Estimated by a model fitted to DFT

orthorhombic Pd3Te2(021) covered by AlB2-type YSi2(10-11)
functional: estimated r²SCAN+rVV10
work of separation: 2.02 J/m²